# Predictions of a model fitted to DFT for real and hypothetical materials (not first-principles results)

According to ML-r²SCAN+rVV10 with HSE06 band edges, P42/mnm FeF2(001) on I41/amd YVO4(110) has a valence band discontinuity ΔEv (positive if higher in the film) of 2.24 eV.

According to ML-r²SCAN+rVV10 with HSE06 band edges, BaMg2Sb2(0001) (P-3m1)/SiO2(110) (I-42d) has a valence band discontinuity ΔEv (positive if higher in the film) of 4.88 eV.

At the ML-r²SCAN with HSE06's shift level, non-crystalline Ge21Sb14Te65 (at.%) (remark: a learned potential made the glass; this method failed a lab check) shows an estimated Tauc band gap of 0.54 eV.

At the ML-HSE06 level, Ag2Zn2Se3 [#119] shows an estimated electronic band gap of 1.08 eV.

At the ML-r²SCAN with HSE06 band edges level, the ScZn/BeTe(001) contact (remark: this method failed a lab check) shows a barrier height ΦBn of 1.35 eV.

At the ML-r²SCAN with hybrid band edges level, a-Ta0.7Ho0.3O2.2 deposited on 4H-SiC (remark: a learned potential made the glass; this method failed a lab check; 4f levels left out) shows an electron injection barrier of 0.32 eV.

According to ML-r²SCAN on a learned potential's paths, Mg vacancy (V_Mg) diffusion in MgBa3S4 [#160] (ion charge: 2, path: the easiest) has a migration energy barrier of 1.59 eV.

At the ML-r²SCAN+rVV10 with HSE06 band edges level, the NaCl(001) (rock salt structure)/Co(0001) interface shows a barrier height ΦBn of 2.87 eV.

At the ML-r2SCAN level, KBaZrAsIr4Se9 [R3m] shows an incompressibility of 57 GPa.

According to ML-r²SCAN+rVV10, the Pt(110)/SnO monolayer junction has an unrelaxed work of separation W_sep of 2.98 J/m².

According to ML-r2SCAN, HfPt9In2 [#123] has an estimated electronic band gap of 0.00 eV.

According to ML-r2SCAN, Sc3Au/a-ZrO2 (remark: a learned potential made the glass; this method failed a lab check) has an eWF of 3.59 eV.

According to ML-r2SCAN, GdV3Si5Ir10 [#71] has an incompressibility of 257 GPa.

At the ML-r2SCAN level, non-crystalline SiO2–HfO2–Na2O (61.5 mol% SiO2, 28.6 mol% HfO2, 9.9 mol% Na2O) (remark: a learned potential made the glass) shows a static relative permittivity εr of 7.29.

At the ML-r2SCAN level, a neutral vacancy on the Ir sublattice (V_Ir) in IrSi2 [#59] (iridium chemical potential at its upper limit) shows a formation energy of 3.45 eV.

According to ML-r2SCAN, Zr6Pb3C4 [R3m] has a modulus of rigidity (G) of 71 GPa.

At the ML-r2SCAN level, Cr3Au12Al [#123] shows a formation enthalpy of -0.10 eV per atom.

According to ML-r²SCAN with HSE06 band edges, Mn at the In position (Mn_In) in InPS4 [#82] (remark: further charges may be stable) has an acceptor ionization energy (0/-1) of 1.16 eV.

According to ML-r²SCAN+rVV10, the (0 0 1) facet of H5Ta3O10 [#2] (from the bulk band edges) has a valence band maximum below the vacuum level of 7.66 eV.

At the ML-r²SCAN+rVV10 level, the Sb(01-12)/InSe monolayer junction shows an unrelaxed work of separation W_sep of 0.30 J/m².

At the ML-r²SCAN+rVV10 level, non-crystalline Si0.6Mg0.4O0.96N0.43 (remark: a learned potential made the glass) shows a mass density (ρ) of 2.83 g/cm³.

According to ML-r2SCAN, the (10-14) facet of NaAlO2 [#166] has a valence band maximum below the vacuum level of 5.21 eV.

According to ML-r2SCAN, Sc3CBi [#65] has an estimated electronic band gap of 0.00 eV.

At the ML-r2SCAN level, the (10-10) facet of DyCu4Al [#156] shows a WF of 3.49 eV.

At the ML-r²SCAN+rVV10 level, ZrW2(111) (Fd-3m)/TeO3(01-12) (R-3c) (remark: this method failed a lab check) shows an interfacial work of separation of 6.90 J/m².

At the ML-HSE06 level, Cs6Pu4Np2Sc3S18 [P21/m] shows an estimated electronic band gap of 0.86 eV.

According to ML-r2SCAN, the (131) surface of Pd5Zr3 [Cmmm] has an oxygen adsorption energy calculated with the r²SCAN functional of -2.44 eV.

According to ML-r²SCAN+rVV10, Ba3SrCa2S6 [Pbcn] (at 300 K) has a kL (no isotope scattering) of 3.6 W/mK.

According to ML-r2SCAN, the (1 1 0) facet of ordered Sr0.5Ca0.5Ni2 [#216] has an E_surf of 1.05 J/m².

At the ML-HSE06+SOC level, the junction between InP and In0.8125Al0.1875As, (001) orientation, at the in-plane lattice constant of AlP (remark: this method failed a lab check) shows a conduction band discontinuity ΔEc (positive if higher in the second layer) of -0.20 eV.

According to ML-r²SCAN+rVV10, non-crystalline Ge22Te47Se20S11 (at.%) (remark: a learned potential made the glass) has a Young's modulus of 17.8 GPa.

At the ML-r²SCAN+rVV10 level, non-crystalline NbO1.12N0.92 (remark: a learned potential made the glass) shows a Young's modulus of 122 GPa.